Properties predicted by machine learning for possibly hypothetical materials (not simulated directly).

ML-r2SCAN+rVV10 run on GeAuTe4 (C2/m) finished: ε2^inter(1.5 eV) = 28
ML-DFT-r2SCAN run on Ti₃WMn₂ (P4/mmm) finished: DOS(EF) (with SOC) = 1.1 per eV per atom
ML-DFT-r2SCAN run on Al₅Au₂In₄ (Pbam) finished: DOS(EF) (with SOC) = 0.33 per eV per atom
ML-r2SCAN + spin-orbit coupling run on IrAsGe (P2₁) finished: conduction-band spin-splitting coefficient α = 0.554 eV Å
ML-DFT-r2SCAN run on HfGaAs (Pnma) finished: cohesive energy with SOC = 4.5 eV per atom
ML-r2SCAN+rVV10 with HSE06 band edges run on CdCN₂(011̄2) deposited on NiBr₂(0001) finished: electron barrier from NiBr₂ into CdCN₂ = 1.9 eV
ML-DFT-r2SCAN run on sodium hexafluorohafnate (Na₂HfF₆) (P3̄1m) finished: me* (DOS) = 1.9 m_e
ML-DFT-r2SCAN run on Nd₆AlFe₂Sn₉ (Imm2) finished: ρ0λ product = 46 ×10⁻¹⁶ Ω m²